Estimated by a model fitted to DFT

estimated r2SCAN+rVV10 run on LiI(100) with an Ag₃AsS₃(112̄0) overlayer finished: work of separation = 0.35 J/m²
estimated r2SCAN+rVV10 run on Pm-3m Ni3Si(100) on P63/mmc Ti2InN(0001) finished: work of separation = 5.49 J/m²
estimated r2SCAN+rVV10 run on RuGa₂(010) with a Sr(0001) overlayer (remark: this method failed a lab check: work of separation) finished: work of separation = 2.23 J/m²
estimated r2SCAN+rVV10 run on CuInSe₂(101) with a BaAg₂(011) overlayer (remark: this method failed a lab check: work of separation) finished: work of separation = 1.23 J/m²
estimated r2SCAN+rVV10 run on Ta₅B₆(010) with a Pd₄S(001) overlayer finished: work of separation = 5.01 J/m²
estimated r2SCAN+rVV10 run on Pb(001) on HfSiO4(100) (zircon structure) (remark: this method failed a lab check: a work of adhesion's change between two substrates) finished: work of separation = 0.42 J/m²
estimated r2SCAN+rVV10 run on P6/mmm NbB2(0001) on P-3m1 PdTe2(0001) finished: work of separation = 2.84 J/m²
estimated r2SCAN+rVV10 run on Ba₄Sb₂O(101) with a LaRu₂(111) overlayer (remark: this method failed a lab check: work of separation) finished: work of separation = 1.37 J/m²
estimated r2SCAN+rVV10 run on Cu(100) with an In(101) overlayer finished: work of separation = 2.13 J/m²
estimated r2SCAN+rVV10 run on Rh(110) with a Hf₅Ge₃(101̄0) overlayer finished: work of separation = 5.53 J/m²
estimated r2SCAN+rVV10 run on Fm-3m Co(100) on Pm-3m CsPbF3(100) (remark: this method failed a lab check: work of separation) finished: work of separation = 0.57 J/m²
estimated r2SCAN+rVV10 run on Sb(011̄5) with a SiTe₂(0001) overlayer finished: work of separation = 0.23 J/m²
estimated r2SCAN+rVV10 run on P-4m2 CdZnTe2(112) [zincblende (110)] on Fddd Sc2S3(001) finished: work of separation = 0.43 J/m²
estimated r2SCAN+rVV10 run on AgMg(110) bonded to TiO₂(101) (rutile structure) (remark: this method failed a lab check: a work of adhesion's change between two substrates) finished: work of separation = 1.48 J/m²
estimated r2SCAN+rVV10 run on LaSn₃(100) with an Ag(100) overlayer finished: work of separation = 1.61 J/m²
estimated r2SCAN+rVV10 run on HfRu(100) with a TaRu(101) overlayer finished: work of separation = 5.14 J/m²
estimated r2SCAN+rVV10 run on YPt₃(111) with a fcc Co(111) overlayer finished: work of separation = 3.41 J/m²
estimated r2SCAN+rVV10 run on Re(0001) bonded to YB₂(101̄1) (aluminium diboride structure) (remark: this method has passed no lab check, and failed one on pairs that react) finished: work of separation = 3.91 J/m²
estimated r2SCAN+rVV10 run on TiN(100) with a NdCd(100) overlayer finished: work of separation = 1.6 J/m²
estimated r2SCAN+rVV10 run on CeO₂(110) with an YB₂(101̄0) overlayer (remark: this method failed a lab check: work of separation) finished: work of separation = 3.57 J/m²
estimated r2SCAN+rVV10 run on Pm-3m LaB6(111) on P-6m2 TaN(10-11) finished: work of separation = 2.81 J/m²
estimated r2SCAN+rVV10 run on Mg₂V₂O₇(001) with an Au(111) overlayer (remark: this method failed a lab check: work of separation) finished: work of separation = 0.51 J/m²
estimated r2SCAN+rVV10 run on PrMg₂(111) with an InTe(100) overlayer finished: work of separation = 1.9 J/m²
estimated r2SCAN+rVV10 run on B(101̄1) with a SiO₂(101) (P4₁2₁2) overlayer finished: work of separation = 2.56 J/m²